Estimated by a model fitted to DFT

[estimated hybrid DFT (HSE06)] monoclinic ZrO2 (P21/c), Al on Zr's site next to Ba on Zr's site: binding energy of the complex (positive = bound) for Al(Zr)′ + Ba(Zr)^× -> (Al(Zr)–Ba(Zr))′ = 1.89 eV
[ML-estimated hybrid DFT (HSE06)] monoclinic HfO2 (P21/c), Br on O's site next to Li on Hf's site: binding energy of the complex (positive = bound) for Br(O)^• + Li(Hf)′ -> (Br(O)–Li(Hf))^× = 2.68 eV
[estimated hybrid DFT (HSE06)] c-silicon, substitutional Sn paired with the Be interstitial: binding energy of the complex (positive = bound) for Sn(Si)^× + Be(i)^•• -> (Sn(Si)–Be(i))^•• = 0.1 eV
[ML-estimated hybrid DFT (HSE06)] wurtzite GaN (P63mc), Sr on Ga's site next to interstitial H: binding energy of the complex (positive = bound) for EF = Ev + Eg/2 = 1.46 eV